Surrogate-model predictions

Q: What does estimated r2SCAN+rVV10 give for I4/mcm Cr5B3(101) on Pm-3m NdCd(100)?
A: The work of separation is 3.91 J m-2.

Q: What does estimated r2SCAN+rVV10 give for antifluorite Rh2P(110)/cubic ZrN(100)?
A: The work of separation is 2.52 J m-2.

Task: estimate the estimated r2SCAN+rVV10 result for the Fe(110)/HfO2(001) (tetragonal zirconia structure) interface (remark: this method failed a lab check: a work of adhesion's change between two substrates).
Answer: work of separation 1.76 J m-2

Task: estimate the estimated r2SCAN+rVV10 result for α-AlAsO4(01-12)/rhombohedral NaBiO3(0001).
Answer: work of separation 0.32 J m-2

Q: What does estimated r2SCAN+rVV10 give for rock-salt NdSb(100)/rhombohedral As(0001)?
A: The work of separation is 0.53 J m-2.

Q: What does estimated r2SCAN+rVV10 give for Fm-3m BaS(100) on Ibam SiS2(010)?
A: The work of separation is 0.23 J m-2.

Task: estimate the estimated r2SCAN+rVV10 result for the CuPd(110)/BaO-ended BaZrO3(001) (cubic perovskite type) interface (remark: this method failed a lab check: a work of adhesion's change between two substrates).
Answer: work of separation 1.04 J m-2

Task: estimate the estimated r2SCAN+rVV10 result for Pm-3m PrHg(110) on Cmcm NiB(010).
Answer: work of separation 2.43 J m-2

Q: What does estimated r2SCAN+rVV10 give for cubic TaC(100)/tetragonal YB4(001)?
A: The work of separation is 2.29 J m-2.

Task: estimate the estimated r2SCAN+rVV10 result for fcc Al(110)/WC-type ZrTe(10-10).
Answer: work of separation 0.73 J m-2

Task: estimate the estimated r2SCAN+rVV10 result for CuAu(101) on Y-ended YB2(0001) (aluminium diboride structure) (remark: this method has passed no lab check, and failed one on pairs that react).
Answer: work of separation 3 J m-2

Q: What does estimated r2SCAN+rVV10 give for P63/mmc Ti3Al(0001) on Cmcm YSi(010)?
A: The work of separation is 2.26 J m-2.

Q: What does estimated r2SCAN+rVV10 give for L10 MnPt(101)/CsCl-type NdCd(100)?
A: The work of separation is 3.01 J m-2.

Task: estimate the estimated r2SCAN+rVV10 result for P63/mmc Hf(10-11) on Fm-3m Ag(111).
Answer: work of separation 2.94 J m-2

Task: estimate the estimated r2SCAN+rVV10 result for fluorite-type PrH2(110)/orthorhombic LaGaO3(100) (remark: this method failed a lab check: work of separation).
Answer: work of separation 1.73 J m-2

Task: estimate the estimated r2SCAN+rVV10 result for Pnma Nb2C(100) on Im-3m Ta(110).
Answer: work of separation 3.82 J m-2